a film of Sb₃Pd on HfSiO₄, with 7 interfacial O atoms per nm² was studied in ML-r2SCAN (remark: a learned potential made the glass; this method failed a lab check), where its Φ_m,eff equals 5.4 eV.